# Neural-network predictions for real and hypothetical materials (not first-principles results)

Compound; Space group; System; Method; Specific surface energy [J m-2]
Mn5Pd3 (0001) surface; No. 193; -; ML-DFT-r2SCAN; 1.53
Y6BeMo10PdRh4 (105) surface; No. 123; -; ML-DFT-r2SCAN; 1.85
KInTe2 (101) surface; No. 140; -; ML-DFT-r2SCAN; 0.27
NaCrTe2 (11-21) surface; No. 194; -; ML-DFT-r2SCAN; 0.44
V6CS2 (110) surface; No. 12; -; ML-r2SCAN+rVV10; 2.22
SrCa5MgCr3Ga9 (10-10) surface; No. 164; -; ML-DFT-r2SCAN; 0.87
Y3TeF7; P3m1; (0001) surface; ML-r2SCAN+D4; 0.52
CaSc4Ga5 (110) surface; No. 123; -; ML-DFT-r2SCAN; 1.09
Fe2CoTiO6; P21; (101) surface; ML-r2SCAN+U; 1.22
Nb3Si; P42/n; (121) surface; ML-DFT-r2SCAN; 2.46
LiScPd (201) surface; No. 63; -; ML-r2SCAN+rVV10; 1.20
SrMg2MoN4 (010) surface; No. 31; -; ML-DFT-r2SCAN; 0.97
Cd3Be2O5 (010) surface; No. 29; -; ML-DFT-r2SCAN; 0.96
IrGe2 (10-10) surface; No. 194; -; ML-DFT-r2SCAN; 1.06
Sc3TiGaNiC (101) surface; No. 129; -; ML-DFT-r2SCAN; 1.75
sodium tetrafluoroborate (NaBF4); No. 129; (112) slab; ML-r2SCAN+rVV10; 0.30
IrPt7Si4 (111) surface; No. 215; -; ML-DFT-r2SCAN; 1.77
Y3Mg6Fe6Pd9Pb2 (103) surface; No. 123; -; ML-DFT-r2SCAN; 1.21
Sc5Ga2F21; P-3m1; (11-21) surface; ML-DFT-r2SCAN; 0.75
Fe6Ni2N (001) surface; No. 123; -; ML-DFT-r2SCAN; 1.85
Hg2Ga4GeSiP8 (102) surface; No. 111; -; ML-DFT-r2SCAN; 0.77
Sc2ZrCu4Ge4 (112) surface; No. 71; -; ML-DFT-r2SCAN; 1.39
Ca10MgPa2Mn7Cd7P20 (001) surface; No. 25; -; ML-DFT-r2SCAN; 0.75
Na5Mn2InF12; P-1; (1-10) surface; ML-DFT-r2SCAN; 0.45